# Predictions of a model fitted to DFT (not calculations)

## ZrAg in Pnma, (101) surface
ML-r2SCAN results
E_vac − E_F: 3.98 eV

## orthorhombic SmPd₅Au₄ (0 1 0) in No. 65
ML-r2SCAN results
E_vac − E_F: 5.15 eV

## FePd6Cu5 in Cmmm, (010) surface
ML-r2SCAN results
E_vac − E_F: 4.76 eV

## rhombohedral HfRh₄Zn₃ (0001) in No. 166
ML-PBEsol results
E_vac − E_F: 4.71 eV

## monoclinic LaYAu₄ (0 0 1) in No. 12
ML-r2SCAN results
E_vac − E_F: 4.09 eV

## tetragonal Pt₄AsS₃ (1 0 1) in No. 111
ML-r2SCAN results
E_vac − E_F: 5.25 eV

## trigonal Zr₂Pa₆Al₃N₁₀ (10-10) in No. 164
ML-r2SCAN results
E_vac − E_F: 2.87 eV

## tetragonal Sr₃Ge₂ (0 0 1) in No. 127
ML-r2SCAN results
E_vac − E_F: 2.80 eV

## orthorhombic Sc₃HfCo₄ (0 0 1) in No. 47
ML-r2SCAN results
E_vac − E_F: 3.71 eV

## rhombohedral Ba₅Al₂Cu₂Sn₇ (10-11) in No. 166
ML-r2SCAN results
E_vac − E_F: 3.03 eV

## orthorhombic TiW₂Si₆ (0 1 0) in No. 21
ML-r2SCAN results
E_vac − E_F: 4.18 eV

## trigonal BiIr₂Ni₃ (0001) in No. 164
ML-r2SCAN+rVV10 results
E_vac − E_F: 4.07 eV